# ML estimates for materials that may not exist (not calculations)

Calculations on monoclinic V₃AsTe₃ [P2₁/m] with ML-DFT-r2SCAN yield a Young's modulus of 88 GPa.

Calculations on Y6Ti2N [C2/m] with ML-DFT (LDA) yield a Young's modulus of 78 GPa.

Calculations on Zn6Zr5 [C2/m] with ML-r2SCAN+rVV10 yield a Young's modulus of 134 GPa.

With ML-r2SCAN+rVV10, we obtain for orthorhombic Au₂Ir₅Cd₆Zn₄Mg₃ [Imma] a Young's modulus of 131 GPa.